Rough figures, taken from calculations and perturbed at random

cubic yttrium sesquioxide in Ia-3, nearest-neighbor Hf_{Y}–Al_{Y} pair | approximate HSE06 | E_bind ((Al_{Y}-Hf_{Y})′ from Al_{Y}′ + Hf_{Y}^{×}, energy released on pairing): 0.79 eV